Compound & Symmetry & Method & Remark & Result \\
\hline
Ba$_7$CdAg$_4$Pt$_6$Au$_3$ & No. 191 & ML-r2SCAN & - & shear modulus 22.6 GPa \\
Al$_{0.8125}$Ga$_{0.1875}$As$_{0.875}$Sb$_{0.125}$/ZnSSe (Se fraction 0.625) heterojunction on InP(001) & - & ML-HSE06 + SOC & this method failed a lab check & hole barrier from the first layer into the second 0.73 eV \\
NaZn$_2$ScS$_4$ & No. 156 & ML-r²SCAN+rVV10 & - & bulk modulus 64 GPa \\
Ca$_9$H$_2$N$_4$(10$\bar{1}$0) surface & No. 165 & ML-r2SCAN & - & surface energy 0.68 J/m² \\